# Output of a DFT surrogate for possibly hypothetical materials (not simulated directly)

Crystal	Space group	Case	Method	Remark	Result
C8I4F4O	P21/c, #14	-	ML-r2SCAN+rVV10	-	predicted band gap 2.78 eV
Ba4Y3Al2Sn2S16	P-3m1, #164	-	ML-PBEsol with spin–orbit coupling	-	phonon-limited resistivity at 300 K 107 μΩ cm
Zr4NiBi2	I4/mcm, #140	-	ML-r2SCAN+rVV10	-	plasma frequency 2.05 eV
bismuth	R-3m, #166	dilute-limit Cr incorporation	ML-r2SCAN+rVV10	-	heat of solution from its element 1.63 eV
ZnTe(100) with a Zn3P2(001) overlayer, coincidence cell 2	-	-	ML-r2SCAN+rVV10 with HSE06 band edges	-	valence offset (film less substrate) 0.43 eV
YPd7Au4	P-1, #2	-	ML-r2SCAN	-	formation energy -0.37 eV per atom
Tb3ONSe2	C2/m, #12	point defect F_{O}, in the growth that favours it most	ML-r2SCAN with HSE06 band edges	further charges may be stable	formation energy with Fermi level in mid gap -1.00 eV
In0.4375Al0.3125Ga0.25P/Al0.6875Ga0.3125As0.9375P0.0625 on GaAs(110)	-	-	ML-HSE06 with spin–orbit coupling	this method failed a lab check	electron barrier from the first layer into the second 0.03 eV
GaAs(001) covered by LaTe	-	-	ML-r2SCAN	-	interface energy 0.11 J/m²
BaSrCa4Ru8Si8	P-42m, #111	-	ML-PBEsol	-	phonon-limited resistivity at 300 K 39.8 μΩ cm
P63/mmc MoSe2(0001) on F-43m ZrCoBi(110)	-	-	ML-r2SCAN+rVV10 with HSE06 band edges	-	valence offset (film less substrate) -0.34 eV
InxGa1−xSb (x = 0.5)/AlSb interface, coherently strained to (001)-oriented GaSb	-	-	ML-HSE06 with spin–orbit coupling	this method failed a lab check	electron barrier from the first layer into the second 0.55 eV